Within ML-DFT (r2SCAN), the (011) surface of LiMgZnAlS4 (Pc) is found to have a specific surface energy of 0.55 J m-2.

Ba₃Hf₇Sc₁₀In₃N₁₆ (Cmmm) was studied in ML-DFT (r2SCAN), where its modulus of elasticity in shear equals 77 GPa.

Within ML-r2SCAN+U, LaMnSbO6 (P-31c) (remark: without LO-TO splitting) is found to have an ω_max(Γ) of 714 1/cm.

Within ML-DFT (r2SCAN), Y4GaN5 (Pca21) (at 300 K) is found to have a monoisotopic lattice thermal conductivity of 7.2 W/m·K.

the MgAl₂Se₄(0001)/Si₂CN₄(100) interface was studied in ML-r2SCAN+rVV10 with HSE06 band edges, where its valence band discontinuity ΔE_v (positive if higher in MgAl₂Se₄) equals 1.74 eV.

Within ML-r2SCAN+rVV10 with HSE06 band edges, the La₃TaO₇(100)/As₂O₅(110) interface is found to have a valence band discontinuity ΔE_v (positive if higher in La₃TaO₇) of 1.43 eV.

zirconium tantalum titanium oxide glass (Zr₀.₅₄Ta₀.₃₂Ti₀.₁₄O₂.₁₆) was studied in ML-DFT (r2SCAN) (remark: a learned potential made the glass), where its dielectric constant κ (static) equals 22.5.

Si-Hf-Ti-O glass (cation ratio Si:Hf:Ti = 58:36:6) was studied in ML-r2SCAN with HSE06's shift (remark: a learned potential made the glass; this method failed a lab check), where its estimated Tauc gap equals 4.80 eV.

Within ML-hybrid DFT (HSE06), the (150) surface of Mg3CrN3 (Cmcm) (from the bulk band edges) is found to have a valence band maximum below the vacuum level of 4.19 eV.

PbZnS2 (P3m1) was studied in ML-DFT (r2SCAN), where its r2SCAN-calculated ε_inf equals 7.69.

Within ML-DFT (r2SCAN), amorphous Ga50Sn33In17 oxide (remark: a learned potential made the glass) is found to have a dielectric constant κ (static) of 13.6.

Within ML-r2SCAN+rVV10 with HSE06 band edges, the Pb₂ZrTiO₆(110) [perovskite (100)]/Sr₂TiO₄(001) interface is found to have a valence band discontinuity ΔE_v (positive if higher in Pb₂ZrTiO₆) of 0.90 eV.

Within ML-r2SCAN+U, Ni₂IrO₅ (Pc) is found to have a bulk modulus B_0 of 185 GPa.

Sc8UTi6N18 (P2) was studied in ML-DFT (r2SCAN), where its CBM effective mass equals 1.42 m0.

A neutral oxygen vacancy in potassium zirconate (C2/m) (oxygen-rich environment) was studied in ML-DFT (r2SCAN), where its E_f equals 6.82 eV.

Within ML-DFT (r2SCAN), barium dissolved at low concentration in nickel (Fm3̄m) is found to have a solution energy referenced to the solute's elemental chemical potential of 5.00 eV.